Properties predicted by machine learning for real and hypothetical materials (not calculations).

Crystal; Space group; System; Functional; Remark; E_form (E_F at midgap) [eV]
ZnTbRbGe2Te7; #74; Zn-on-Tb antisite defect, in the growth that favours it most; ML-r²SCAN+rVV10 with HSE06 band edges; further charges may be stable; 1.06